Estimates, from a fitted model

For each compound: ML-estimated bulk modulus B [GPa]; ML-estimated highest phonon frequency [cm⁻¹]
Ag₃Pb₅Br₂F₁₁ | 47.2 368
Ti₂Mo | 147 274
MnSiRh | 146 404
F2 (P63/mmc) | 3.87 1116
AlFe₂C | 180 645
TlFeTe₂ | 25.0 217
Sb₃Mo | 103 250
Ge₀.₄Pd₀.₆ | 153 254